Estimated by a model fitted to DFT

According to surrogate r2SCAN+rVV10, P4/mmm TiAl(101) on Pmc21 AlGaN2(100) [wurtzite (11-20)] (remark: this method failed a lab check: work of separation) has a work of separation of 2.69 J m-2.